Formula, Theory, Interfacial energy σ [J/m2]
Co deposited on c-BN(110), ML-r²SCAN, 4.5
ZrRu2 on AlSb(110), ML-r²SCAN, 0.4